Estimated by a model fitted to DFT

Formula  Method  Remark  Work per unit area to separate the interface into two free surfaces [J m⁻²]
film of Hf₅Ge₃(101̄1) on Zr₅Si₃(101̄1)  estimated r²SCAN+rVV10  -  3.61
film of tetragonal BaTiO₃(100) on KErS₂(0001)  estimated r²SCAN+rVV10  -  0.59
P-3m1 MgCl2(0001) on R-3m Ba3Nb2O8(0001)  estimated r²SCAN+rVV10  -  0.24
Pm-3m TiRe(110) on I-42d CdSnAs2(101)  estimated r²SCAN+rVV10  this method failed a lab check: work of separation  2.77
film of In₄Sn₃O₁₂(001) on Y₂SiO₅(111̄)  estimated r²SCAN+rVV10  -  1.88
film of Mg(0001) on Cu₃TaS₄(110)  estimated r²SCAN+rVV10  this method failed a lab check: work of separation  0.87
film of TlSbTe₂(101̄4) on K₂O(110)  estimated r²SCAN+rVV10  -  0.74
film of V₂GaC(0001) on Ta₂Si(112)  estimated r²SCAN+rVV10  -  5